Values estimated by a neural network for real and hypothetical materials (not calculations).

triclinic KPaH2Cl8 (space group P-1) by ML-r2SCAN+rVV10 shifted to the HSE06 gap → direct contribution to the absorption coefficient at 589 nm 0.0 per μm
orthorhombic Er4Te4I3Br (space group Pca2_1) by ML-r2SCAN+rVV10 → m*h,∥c 3.9 m_0
monoclinic SrLa4Sn9BiPd4 (space group C2) by ML-r2SCAN → lowest plasma frequency ωp 1.79 eV
hexagonal Rh2PtAs2 (space group P6_3mc) by ML-r2SCAN → cohesive energy Ec including the spin-orbit interaction 4.66 eV per atom
tetragonal CaIr2P2 (space group I4/mmm) by ML-r2SCAN → absorption cross section per unit volume of a small sphere in water from 400 to 700 nm 14.9 μm²/μm³
tetragonal Sc2Ag2Sn (space group P4/mbm) by ML-r2SCAN → reflectance at 633 nm 56.1 %
tetragonal BaAuGa2Si (space group P4/nbm) by ML-r2SCAN → crystallographic density Dx 7.50 g/cm3
WF4 (space group P1) by ML-r2SCAN+U+rVV10 shifted to the HSE06 gap → reciprocal dispersive power 21.5
trigonal Ga2Ag2PoTe14S4 (space group P-31c) by ML-r2SCAN+rVV10 shifted to the HSE06 gap → direct contribution to the absorption coefficient at 589 nm 48.3 per μm
rhombohedral K2IF (space group R-3m) by ML-r2SCAN+rVV10 → estimated energy gap including spin-orbit interaction 4.05 eV
orthorhombic Y4Pd3Al (space group Pmm2) by ML-r2SCAN → absorption cross section per unit volume of a small sphere in water from 400 to 700 nm 24.8 μm²/μm³
rhombohedral Th2H2TeSe2 (space group R-3m) by ML-r2SCAN+rVV10 → shear wave velocity 1.88 km s⁻¹
Ca2NbIr4Ge3 (space group Pbam) by ML-r2SCAN → universal anisotropic index 0.198
tetragonal Sr3LuHO4 (space group I4/mcm), at 300 kelvin by ML-r2SCAN → volumetric specific heat at constant volume 2.20 MJ/(m³ K)
Co3Be3SiP2 (space group P-62m) by ML-PBEsol → cell volume per atom 10.24 Å³ per atom
rhombohedral Cs5K2Rb3Li2Bi4 (space group R3m) by ML-r2SCAN+rVV10 → m*h,∥c 4.6 m_0
cubic ordered Zr0.5Ti0.5Ta (space group F-43m) by ML-r2SCAN → cohesive energy Ec including the spin-orbit interaction 6.18 eV per atom
tetragonal Ba3SiO5(112)/tetragonal CuAlS2(101) by ML-r2SCAN+rVV10 → interface dipole potential step ΔV -2.61 eV
BaYRhGa (space group R3m) by ML-r2SCAN+rVV10 → imaginary part of the interband dielectric function at 5 eV 3.90
monoclinic Ba3P3N7 (space group P2/c) by ML-HSE06 → electronic polarizability αe 24.6 Å³ per formula unit
ZrPd7Ge2 (space group I4/mmm) by ML-r2SCAN → C13 134 GPa
Ca3PdIn3Ge2 (space group P-62m) by ML-r2SCAN → reflectance at 450 nm 52.7 %
rhombohedral La2AcGaO6 (space group R-3) by ML-r2SCAN+U → total IR intensity 8806 km/mol
tetragonal Y2GeWO8 (space group I-4) by ML-r2SCAN → average elastic wave velocity vm 2.72 km s⁻¹